Surrogate-model predictions

rutile TiO2, V_O-mediated Ga_O diffusion, 1- charge state by ML-estimated DFT-r2SCAN → migration barrier 2.27 eV
corundum Al2O3, Cu_i diffusion, neutral charge state by ML-DFT-HSE06 → migration barrier 1.44 eV